The ML-estimated coefficient of thermal conductivity shown by CeFe3.84Co0.16Si12 is 4.82 W/(m K).
For comparison, V2O2.91S0.09 has an ML-estimated bandgap of 0.08 eV.